Machine-learning estimates, not calculations

estimated hybrid DFT (HSE06) gives Cr diffusing interstitially in α-quartz silicon dioxide (+3 charge state) a migration barrier of 0.5 eV. surrogate hybrid DFT (HSE06) predicts that the Sn$_{\mathrm{Ti}}$–Ti$_{\mathrm{i}}$ pair in rutile titania has a pairing energy ((Sn$_{\mathrm{Ti}}$–Ti$_{\mathrm{i}}$)$^{0}$ from Sn$_{\mathrm{Ti}}^{0}$ + Ti$_{\mathrm{i}}^{0}$, isolated defects minus complex) of 0.03 eV. estimated hybrid DFT (HSE06) gives the Fe$_{\mathrm{Hf}}$–Mn$_{\mathrm{i}}$ pair in hafnia (Pca2$_1$) a pairing energy ((Fe$_{\mathrm{Hf}}$–Mn$_{\mathrm{i}}$)$^{+}$ from Fe$_{\mathrm{Hf}}^{-}$ + Mn$_{\mathrm{i}}^{2+}$, isolated defects minus complex) of 1.25 eV. ML-hybrid DFT (HSE06) gives the Nb$_{\mathrm{Ge}}$–Sr$_{\mathrm{Ge}}$ pair in rutile germania (P4$_2$/mnm) a pairing energy ((Nb$_{\mathrm{Ge}}$–Sr$_{\mathrm{Ge}}$)$^{2+}$ from Nb$_{\mathrm{Ge}}^{+}$ + Sr$_{\mathrm{Ge}}^{+}$, isolated defects minus complex) of 0.2 eV. ML-estimated hybrid DFT (HSE06) gives the C$_{\mathrm{N}}$–Cd$_{\mathrm{Si}}$ pair in sinoite (disilicon dinitride oxide) (remark: shallow levels aren't counted) a (2+/+) charge transition level below the CBM of 5.78 eV. surrogate DFT (r2SCAN) predicts that Mn migration by the vacancy mechanism in Si (Fd-3m) (diamond-cubic, on Si's site, paired with a vacancy of Si, charge -2) has a migration barrier of 1.49 eV. ML-hybrid DFT (HSE06) gives the As$_{\mathrm{Si}}$–Na$_{\mathrm{i}}$ pair in zincblende Si$_{0.5}$Ge$_{0.5}$ (F$\bar{4}$3m) (ordered alloy) (remark: shallow levels aren't counted) a (2+/0) charge transition level above the VBM of 0.85 eV. surrogate hybrid DFT (HSE06) gives the Ge$_{\mathrm{Ga}}$–Be$_{\mathrm{i}}$ pair in β-gallium(III) oxide (C2/m) a pairing energy (neutral pair from neutral constituents, isolated defects minus complex) of 0.24 eV.